# Neural-network predictions for possibly hypothetical materials

ML-HSE06 + SOC run on GaAs0.5625Sb0.4375/Al0.4375Ga0.5625As0.5625Sb0.4375 on InAs(001) (remark: this method failed a lab check) finished: conduction-band offset (Al0.4375Ga0.5625As0.5625Sb0.4375 minus GaAs0.5625Sb0.4375) = 0.43 eV